Approximate values: calculated results with some random noise added.

Checked the approximate PBE0 (+2/+1) double donor level above the valence band for Zn on Al's site next to a vacancy of N in wurtzite AlN (P63mc) and got 1.64 eV.
Applied to N hopping between interstitial positions in cubic Al (aluminum) (Fm-3m, fcc), approximate DFT-r2SCAN gives the E$_{mig}$ for 3D diffusion as 1.06 eV.
Within the approximate DFT-HSE06 approximation, the E$_{b}$ for Fermi level at the conduction band minimum (positive means attraction) for the complex formed by O substituting for As and O substituting for As in zinc-blende aluminum arsenide (F-43m) (remark: the host may rearrange around O_As–O_As(-2)) takes the value 0.35 eV.
The approximate DFT-HSE06 prediction for the E$_{b}$ for neutral defects (positive means attraction) of the complex formed by Sn substituting for Ga and P substituting for N in wurtzite gallium nitride (P6$_{3}$mc) is -0.2 eV.
Estimated upper bound for the barrier height of long-range 3-D migration for Sn migration by the interstitial mechanism in InGaAs2 (P-4m2, ordered zinc-blende, charge +2) (remark: In r2SCAN a form with the displaced host atom further from the guest, or the host further rearranged, lies up to 0.1 eV below the lowest compact form) (approximate DFT-r2SCAN): about 1.10 eV.
Property: band offset CBM(BiClTe) − CBM(HfNCl); system: BiClTe on HfNCl; approximate r²SCAN+rVV10 with HSE06 band edges value: about -0.63 eV.
This section concerns S on As's site next to S on As's site in zinc-blende GaAs (F-43m), whose lowest energy found at a separation of 5.67 Å relative to the nearest-neighbor pair (charge state +2) in approximate DFT-r2SCAN is -0.16 eV.
The energy change on moving the impurity from the main interface site to the As site in the 7th atomic layer of GaAs that approximate DFT-r2SCAN assigns to O in place of As at the interface of Al0.5Ga0.5As on GaAs(001) (1.56×10¹⁴ per cm²) is about 1.10 eV.
Approximate DFT-r2SCAN predicts the rigid work of separation for a crystalline Zr$_{3}$AlN$_{4}$/amorphous Al$_{2}$O$_{3}$ gate stack (remark: a learned potential made the glass) to be about 1.9 J m⁻².
The approximate HSE06 with spin–orbit coupling functional places the band offset CBM(Si) − CBM(Si$_{0.53125}$Ge$_{0.46875}$) for Si0.53125Ge0.46875/Si on Si(110) at -0.10 eV.
With the approximate DFT-r2SCAN functional, the dopant energy on the In sublattice deep inside In$_{0.25}$Ga$_{0.75}$As, relative to the primary interface site for B in place of Ga or In at the interface of In0.25Ga0.75As on GaAs(001) (1.56×10¹⁴ per cm²) works out to 0.0 eV.
Entry for CuPd(110) on a BaF$_{2}$(111) substrate: approximate r²SCAN+rVV10 with HSE06 band edges n-SBH = about 3.91 eV.
Applied to the complex formed by a Si antisite on the Hf site and P substituting for Si in hafnon (hafnium silicate), approximate DFT-HSE06 gives the metastable (-1/-2) double acceptor level below the conduction band as about 0.8 eV.
In this work, the E$_{mig}$ for 3D diffusion for Zn-vacancy-assisted migration of Zn-site Ni in cubic ZnS (zinc sulphide) (F-43m, zinc-blende, 2- charge state, unpaired electrons: 2) at the approximate DFT-r2SCAN level is 1.16 eV.
The predicted E$_{mig}$ for 3D diffusion for Ar hopping between interstitial positions in cubic ZnS (zinc sulphide) (F-43m, zinc-blende, neutral charge state) (remark: The lowest form's or the saddle's largest moves, in the smaller cell and then in HSE06, add up to over 0.8 Å, so HSE06's value is less sure), using approximate DFT-r2SCAN, is 0.5 eV.
Modelling a Ta$_{3}$Sc/amorphous SiO$_{2}$ gate stack (remark: a learned potential made the glass) with approximate DFT-r2SCAN, one finds that the rigid work of separation is 3.27 J m⁻².
In approximate DFT-HSE06, the E$_{b}$ for Fermi level in the middle of the gap (positive means attraction) associated with the complex formed by a H interstitial defect and Zn substituting for Sn in cassiterite (tin dioxide) is 1.10 eV.
